Surrogate-model predictions

Q: What does ML-predicted r2SCAN+rVV10 give for silver(111) (Fm-3m) deposited on zirconium trialuminide (101) (I4/mmm)?
A: The work of separation is 2.3 J m⁻².

Q: What does ML-predicted r2SCAN+rVV10 give for Pd5B2(100) (C2/c) deposited on Co2MnGe(110) (Fm-3m)?
A: The work of separation is 3.3 J m⁻².

Q: What does ML-predicted r2SCAN+rVV10 give for Pm-3m ThRh3(100) on Pm-3m HoHg(100)?
A: The work of separation is 4.3 J m⁻².

Q: What does ML-predicted r2SCAN+rVV10 give for Pd2B(010) (Pnnm) deposited on hafnium nitride (100) (Fm-3m)?
A: The work of separation is 2.6 J m⁻².

Task: estimate the ML-predicted r2SCAN+rVV10 result for P4/mbm Hf3Ge2(100) on Pbcn Mo2C(101).
Answer: work of separation 4.7 J m⁻²

Q: What does ML-predicted r2SCAN+rVV10 give for Ca3SnO(100) (Pm-3m) deposited on lanthanum oxyorthosilicate (10-1) (P21/c)?
A: The work of separation is 0.8 J m⁻².

Q: What does ML-predicted r2SCAN+rVV10 give for magnesium(10-10) (P63/mmc) deposited on Cu2CdSiS4(010) (Pmn21) (remark: this method failed a lab check: work of separation)?
A: The work of separation is 0.7 J m⁻².

Task: estimate the ML-predicted r2SCAN+rVV10 result for tantalum dioxide (101) (P42/mnm) deposited on tantalum nitride (10-10) (P-62m).
Answer: work of separation 4 J m⁻²

Q: What does ML-predicted r2SCAN+rVV10 give for I4/mcm W2B(211) on P-4m2 AlInP2(001) [zincblende (100)] (remark: this method failed a lab check: work of separation)?
A: The work of separation is 2.3 J m⁻².

Task: estimate the ML-predicted r2SCAN+rVV10 result for bismuth(0001) (R-3m) deposited on indium monoselenide (0001) (P63/mmc) (remark: this method failed a lab check: work of separation).
Answer: work of separation 0.3 J m⁻²

Q: What does ML-predicted r2SCAN+rVV10 give for MgAl2C2(0001) (P-3m1) deposited on SrTiN2(001) (P4/nmm)?
A: The work of separation is 0.8 J m⁻².

Task: estimate the ML-predicted r2SCAN+rVV10 result for silica(100) (I-42d) deposited on potassium hexachlorostannate (110) (Fm-3m).
Answer: work of separation 1.2 J m⁻²